# Values estimated by a neural network for materials that may not exist (not calculations)

Sc9InFe2O18 [P1]
functional: ML-r²SCAN+U
bulk modulus K: 182 GPa